Estimates from a network trained on simulations for possibly hypothetical materials (not first-principles results)

Within ML-r²SCAN+rVV10 with HSE06 band edges, the monolayer WSi₂N₄/Pt(111) interface (remark: this method failed a lab check) is found to have an electron injection barrier of 1.98 eV.
Pb(001) on top of GeO₂(100) (rutile structure) was studied in ML-r²SCAN+rVV10 (remark: this method failed a lab check), where its separation work equals 0.43 J/m^2.
Within ML-r²SCAN+rVV10, PtCoO₂(011̄2)/MnSb(101̄0) (remark: this method failed a lab check) is found to have an ideal work of separation (W_sep) of 1.43 J/m^2.
Within ML-r²SCAN with hybrid band edges, a-Sr₀.₆La₀.₄O₀.₈₇N₀.₂₂ on a 3C-SiC substrate (remark: a learned potential made the glass; this method failed a lab check) is found to have a conduction-edge offset (Sr₀.₆La₀.₄O₀.₈₇N₀.₂₂ relative to 3C-SiC) of 1.00 eV.
Paired Hf-on-Sc and Sc-on-Hf antisites in rhombohedral hafnium scandium selenide (HfScSe₃) (R3̄c, no. 167) (charge: 0) was studied in ML-r²SCAN+U, where its antisite pair formation energy (nearby sites) equals -0.06 eV.
monoclinic Sr-La-Pt compound Sr₃La₂Pt₂ (C2/m, no. 12) was studied in ML-DFT (r2SCAN), where its formation enthalpy equals -0.67 eV atom⁻¹.
amorphous Hf62W22La10Ti6 oxide was studied in ML-r²SCAN+rVV10 (remark: a learned potential made the glass), where its modulus of elasticity in tension equals 99 GPa.
Within ML-DFT (r2SCAN), a neutral Ge vacancy in Mg2GeO4 (Fd-3m) (Ge-rich) is found to have a defect formation energy of 11.73 eV.